Properties predicted by machine learning for real and hypothetical materials (not simulated directly):

ML-r2SCAN meta-GGA run on La2Ti2InNi14Pt2 in C2/m finished: volume = 13.9 Å³/atom
ML-r²SCAN+D4 run on PtCe2Se6 in C2/m finished: volume = 26.9 Å³/atom